Estimated by a model fitted to DFT

## FeSi-type PdGa(111)/hexagonal Dy(0001) junction
ML-r2SCAN+rVV10 results
work of separation (WoS): 3.51 J m-2

## GdFeO3-type SrRuO3(010)/B1 HoS(100) junction
ML-r2SCAN+rVV10 results
work of separation (WoS): 4.39 J m-2

## face-centered cubic Pt(111)/cubic YIr2(111) junction
ML-r2SCAN+rVV10 results
work of separation (WoS): 4.67 J m-2